Estimated by a model fitted to DFT

| Formula | Method | Remark | Result |
|---|---|---|---|
| gold(100) on TiIr$_3$(110) | ML-predicted r²SCAN+rVV10 | - | work per unit area to separate the interface into two free surfaces 3.64 J/m^2 |
| aluminum diboride (10-12) on scandium trialuminide (110) | ML-predicted r²SCAN+rVV10 | - | work per unit area to separate the interface into two free surfaces 2.51 J/m^2 |
| Fm-3m NiSi2(110) on P-4m2 InGaSb2(001) [zincblende (100)] | ML-predicted r²SCAN+rVV10 | this method failed a lab check: work of separation | work per unit area to separate the interface into two free surfaces 0.82 J/m^2 |
| SRO(010) on strontium pyrotantalate (010) | ML-predicted r²SCAN+rVV10 | this method failed a lab check: work of separation | work per unit area to separate the interface into two free surfaces 1.43 J/m^2 |
| yttrium monoselenide (100) on Rb$_2$CaH$_4$(001) | ML-predicted r²SCAN+rVV10 | this method failed a lab check: work of separation | work per unit area to separate the interface into two free surfaces 0.31 J/m^2 |
| sodium iodide (100) on hafnium diselenide (0001) | ML-predicted r²SCAN+rVV10 | - | work per unit area to separate the interface into two free surfaces 0.21 J/m^2 |
| TbZn(111) on Ti$_3$O(0001) | ML-predicted r²SCAN+rVV10 | - | work per unit area to separate the interface into two free surfaces 3.25 J/m^2 |
| Ca(001) on HfC(110) (rock salt structure) | ML-predicted r²SCAN+rVV10 | this method has passed no lab check, and failed one on pairs that react | reversible work per unit area to separate the interface into two free surfaces 2.72 J/m^2 |
| cubic carbon(100) on strontium stannate (010) | ML-predicted r²SCAN+rVV10 | - | work per unit area to separate the interface into two free surfaces 3.7 J/m^2 |
| Pm-3m HfRu(110) on P63/mmc Mg(0001) | ML-predicted r²SCAN+rVV10 | - | work per unit area to separate the interface into two free surfaces 2.44 J/m^2 |
| lanthanum dihydride (111) on strontium molybdate (101) | ML-predicted r²SCAN+rVV10 | this method failed a lab check: work of separation | work per unit area to separate the interface into two free surfaces 0.76 J/m^2 |
| P21 AsS2(100) on P4/nmm Ba2OTe(001) | ML-predicted r²SCAN+rVV10 | - | work per unit area to separate the interface into two free surfaces 0.44 J/m^2 |
| P63/mmc AuSn(10-10) on P4/nmm Ta2Se(001) | ML-predicted r²SCAN+rVV10 | - | work per unit area to separate the interface into two free surfaces 0.58 J/m^2 |
| Fm-3m Rb2Se(111) on P63/mmc BaAgSb(0001) | ML-predicted r²SCAN+rVV10 | - | work per unit area to separate the interface into two free surfaces 0.7 J/m^2 |
| Fm-3m Au(110) on Pnma PtSi(100) | ML-predicted r²SCAN+rVV10 | - | work per unit area to separate the interface into two free surfaces 2.58 J/m^2 |
| Fddd TiSi2(001) on P-3m1 CaZn2P2(0001) | ML-predicted r²SCAN+rVV10 | this method failed a lab check: work of separation | work per unit area to separate the interface into two free surfaces 1.4 J/m^2 |
| LiRhO$_2$(0001) on Ba$_5$Ta$_4$O$_{15}$(0001) | ML-predicted r²SCAN+rVV10 | - | work per unit area to separate the interface into two free surfaces 2.05 J/m^2 |
| platinum(110) on LaZn$_5$(10-10) | ML-predicted r²SCAN+rVV10 | - | work per unit area to separate the interface into two free surfaces 4.76 J/m^2 |
| TiIr$_3$(110) on Li$_2$AgSb(100) | ML-predicted r²SCAN+rVV10 | this method failed a lab check: work of separation | work per unit area to separate the interface into two free surfaces 2.7 J/m^2 |
| rubidium tetrafluoroaluminate (100) on indium antimonide (100) | ML-predicted r²SCAN+rVV10 | - | work per unit area to separate the interface into two free surfaces 0.4 J/m^2 |
| LiPd(10-10) on InSbS$_3$(001) | ML-predicted r²SCAN+rVV10 | this method failed a lab check: work of separation | work per unit area to separate the interface into two free surfaces 1.55 J/m^2 |
| ZrRu(100) on magnesium fluoride (100) | ML-predicted r²SCAN+rVV10 | this method failed a lab check: work of separation | work per unit area to separate the interface into two free surfaces 1.01 J/m^2 |
| zirconium monotelluride (10-10) on AlB2-type yttrium disilicide (10-11) | ML-predicted r²SCAN+rVV10 | - | work per unit area to separate the interface into two free surfaces 0.61 J/m^2 |
| barium antimonate (10-12) on sodium magnesium fluoride (101) | ML-predicted r²SCAN+rVV10 | - | work per unit area to separate the interface into two free surfaces 0.9 J/m^2 |
| palladium(111) on molybdenum monocarbide (10-10) | ML-predicted r²SCAN+rVV10 | - | work per unit area to separate the interface into two free surfaces 4.57 J/m^2 |
| niobium diselenide (0001) on Zr$_5$Te$_6$(10-10) | ML-predicted r²SCAN+rVV10 | - | work per unit area to separate the interface into two free surfaces 0.49 J/m^2 |
| barium hexafluorotitanate (10-10) on strontium telluride (100) | ML-predicted r²SCAN+rVV10 | - | work per unit area to separate the interface into two free surfaces 0.34 J/m^2 |
| rhodium(111)/WSi-ended pentatungsten trisilicide (110) | ML-predicted r²SCAN+rVV10 | this method has passed no lab check, and failed one on pairs that react | reversible work per unit area to separate the interface into two free surfaces 5.23 J/m^2 |
| yttrium monosilicide (111) on Nb$_3$Si$_2$(100) | ML-predicted r²SCAN+rVV10 | - | work per unit area to separate the interface into two free surfaces 2.84 J/m^2 |
| Pm-3m HoRh(110) on I-42d CdGeAs2(110) | ML-predicted r²SCAN+rVV10 | this method failed a lab check: work of separation | work per unit area to separate the interface into two free surfaces 2.15 J/m^2 |
| NbRu(101) on pentatitanium trisilicide (10-10) | ML-predicted r²SCAN+rVV10 | - | work per unit area to separate the interface into two free surfaces 4.62 J/m^2 |
| α-W(110) on Sr$_3$P$_2$O$_8$(0001) | ML-predicted r²SCAN+rVV10 | this method failed a lab check: work of separation | work per unit area to separate the interface into two free surfaces 0.55 J/m^2 |